- amorphous Si53Sn47 oxide: ML-r2SCAN+rVV10 (remark: a learned potential made the glass) dens. 4.1 g cm⁻³
- hexagonal BaAgP(10-10) covered by cubic In2O3(100): ML-r2SCAN+rVV10 (remark: this method failed a lab check) separation work 1.6 J m⁻²
- CuMn2Sb3 (space group No. 115): ML-r2SCAN shear modulus 26 GPa
- monolayer SnS on Sb(0001): ML-r2SCAN+rVV10 energy per unit area to separate the interface into unrelaxed slabs 0.3 J m⁻²
- ScPrGe2O7 (space group No. 5): ML-r2SCAN κL (avg., isotopically pure, 300 K, r2SCAN-BTE) 4 W/mK
- AlSiAs (space group Pmn21), (011) surface, from the bulk band edges: ML-r2SCAN+rVV10 ionisation energy 5.2 eV
- titanium oxide sulfate (TiO(SO4)) (space group No. 85): ML-r2SCAN+U formation energy per atom -2.2 eV per atom
- amorphous Sr66Al24Si10 oxide: ML-r2SCAN (remark: a learned potential made the glass) estimated gap with tail states 3.5 eV
- TlOH·H2O (space group P21/c): ML-r2SCAN static εr 14
- crystalline Ti3HfN4/a-HfO2 interface, with 2 O/nm² at the interface: ML-r2SCAN (remark: a learned potential made the glass; this method failed a lab check) WF_eff 4.2 eV
- TiFe/SiGe(100) metal-semiconductor junction: ML-r2SCAN with HSE06 band edges (remark: this method failed a lab check) electron Schottky barrier 0.5 eV
- NbBiCd2O6 (001) (space group No. 4): ML-r2SCAN ionisation energy 5.8 eV
- InP2 (space group No. 33): ML-r2SCAN κL (avg., isotopically pure, 300 K, r2SCAN-BTE) 11 W/mK
- ordered In0.25Al0.75Sb (space group No. 215), Sn(In) defect: ML-HSE06 (remark: further charges may be stable) (+/0) CTL above the VBM 1.4 eV
- TiSc4S8 (space group No. 166), V(S)^× defect, S-rich: ML-r2SCAN energy of formation 2.5 eV
- Fr2PbSnBr3Cl3 (space group R3): ML-DD-RSH-CAM with spin-orbit coupling estimated band gap Eg 2.8 eV
- I41/amd YSi2(103) on R-3m Th3N4(0001): ML-r2SCAN+rVV10 (remark: this method failed a lab check) separation work 1.3 J m⁻²
- Bi2O(TeO3)(TeO4) (space group C2/c): ML-r2SCAN+rVV10, quasi-harmonic to first order direction-averaged linear expansion coefficient αL(300 K) computed with the r2SCAN functional 14 10⁻⁶/K
- SnS monolayer on a graphite electrode: ML-r2SCAN+rVV10 energy per unit area to separate the interface into unrelaxed slabs 0.3 J m⁻²
- Ga0.5625Al0.4375N/In0.125Al0.4375Ga0.4375N heterojunction on a (10−10) ZnO substrate: ML-HSE06 + SOC (remark: this method failed a lab check) VBO (Al0.4375Ga0.5625N relative to In0.125Al0.4375Ga0.4375N) -0.1 eV
- CoFe14Mo (space group No. 65): ML-r2SCAN bare plasma frequency ωpl 4.0 eV
- VIr3Mg2S8 (space group No. 166): ML-r2SCAN (remark: without LO-TO splitting) ω_max(Γ) 404 cm^-1
- HfSm2Te5 (space group No. 62): ML-HSE06 (remark: 4f levels left out) estimated band gap Eg 0.8 eV
- Bi3Hg2Ga3MgS12 (space group No. 63): ML-r2SCAN+rVV10 hole effective mass mh* 1.5 m_e